## CoTa2O6 in R3
ML-HSEsol results
electronic permittivity: 4.76

## monoclinic Mg3 Mn4 Sn2 in C2/m
ML-r²SCAN results
plasma frequency: 2.54 eV

## amorphous Si67Al33 oxynitride with 43% N
ML-r2SCAN+rVV10 results
remark: a learned potential made the glass
density: 2.85 g/cm³

## a-Ti0.42Al0.37Hf0.21O1.815
ML-r2SCAN+rVV10 results
remark: a learned potential made the glass
density: 5.08 g/cm³

## monoclinic Ba1 Cu2 in Pm
ML-r²SCAN results
resistivity at 300 K: 29.8 μΩ cm

## trigonal H1 O1 P1 Sc2 in P3m1
ML-r2SCAN0 results
remark: without LO-TO splitting
highest zone-center phonon frequency: 1024 cm⁻¹

## orthorhombic Al2 B4 La3 O19 Pb4 Sc1 in Imm2
ML-r²SCAN results
electronic permittivity: 4.50

## bilayer of Ga3Se4
ML-r2SCAN+rVV10 results
remark: this method failed a lab check
work of separation: 0.256 J/m²

## BiPO4 in P213, (110) surface
ML-r²SCAN results
ionization potential: 7.12 eV

## P6/mmm TaB2(10-11) on P63/mmc Pt2Si3(0001)
ML-r2SCAN+rVV10 results
remark: this method failed a lab check
work of separation: 2.39 J/m²

## orthorhombic Al1 In1 Li2 Te4 in P2221, vacancy on the lithium sublattice
ML-DD-RSH-CAM results
remark: further charges may be stable
transition level above valence band (0/-1): 0.45 eV

## CaSi2O6 in P-31m
ML-PBEsol+U results
remark: without LO-TO splitting
highest zone-center phonon frequency: 868 cm⁻¹

## orthorhombic Cd3 Mg2 S4 Se1 in Cmc21
ML-r²SCAN results
remark: without LO-TO splitting
highest zone-center phonon frequency: 352 cm⁻¹

## Ga7TlAs8 in F-43m, (100) surface, from the bulk band edges
ML-r²SCAN results
ionization potential: 4.74 eV

## tetragonal Al1 Ga1 S4 Zn2 in I-42m
ML-r²SCAN results
remark: without LO-TO splitting
highest zone-center phonon frequency: 426 cm⁻¹

## tetragonal K1 S1 Sc5 in P4/mmm, (103) surface
ML-r²SCAN results
work function: 2.92 eV

## dicobalt silicide (101) (Pnma) on a magnesium germanium arsenide (110) (I-42d) substrate
ML-r2SCAN+rVV10 results
remark: this method failed a lab check
work of separation: 2.61 J/m²

## CoFe2O4 in Fd-3m, at 300 K
ML-r2SCAN+U results
isotopically pure lattice thermal conductivity: 21.3 W/(m K)

## orthorhombic Ag2 Ge1 S4 Sr1 in I222
ML-r2SCAN+rVV10 results
bulk modulus: 50.1 GPa

## rhombohedral Ni3 Se8 Sn1 in R-3m
ML-r2SCAN+rVV10 results
formation energy: -0.33 eV per atom

## C5H5SbF3NO in P-1
ML-r2SCAN+rVV10 results
hole mass: 3.8 m_e

## monoclinic Cd1 In2 P4 Sr2 in C2/m, calculated at 300 K
ML-r²SCAN results
isotopically pure lattice thermal conductivity: 1.37 W/(m K)

## Y3GeSi2 in Pnma
ML-r²SCAN results
formation energy: -0.88 eV per atom

## Ca2PtSi in P-4m2
ML-r²SCAN results
predicted band gap: 0.00 eV